ML-r2SCAN gives Sr8Mg6Si3Ag9Rh2 in Cm a volume-normalized absorption cross section of a small nanosphere in water (400–700 nm) of 27.8 μm²/μm³.

ML-r2SCAN+rVV10 gives SrCa5Y3Te11 in R-3m a volume-normalized absorption cross section of a small nanosphere in water (400–700 nm) of 2.39 μm²/μm³.

ML-r2SCAN predicts that Mn2PdSi4 in I4/mmm has a volume-normalized absorption cross section of a small nanosphere in water (400–700 nm) of 13.2 μm²/μm³.

ML-r2SCAN predicts that LaAg2PtSi in P4mm has a volume-normalized absorption cross section of a small nanosphere in water (400–700 nm) of 24.6 μm²/μm³.

ML-r2SCAN gives Ba3LaLu14BiAs3 in P4/mmm a volume-normalized absorption cross section of a small nanosphere in water (400–700 nm) of 20.2 μm²/μm³.

ML-r2SCAN gives ScRh4CuHf2 in P4/mmm a volume-normalized absorption cross section of a small nanosphere in water (400–700 nm) of 14.2 μm²/μm³.

ML-r2SCAN predicts that Sc2Mn3Cu9Sb7 in P-6 has a volume-normalized absorption cross section of a small nanosphere in water (400–700 nm) of 11.4 μm²/μm³.

ML-r2SCAN gives Ca2BCu in Amm2 a volume-normalized absorption cross section of a small nanosphere in water (400–700 nm) of 36.1 μm²/μm³.